Surrogate-model predictions

| formula | symmetry | case | method | migration barrier [eV] |
|---|---|---|---|---|
| 3C-SiC | F-43m, cubic | diffusion of C-site Ru via C vacancies, net charge 0 | surrogate r²SCAN | 5.06 |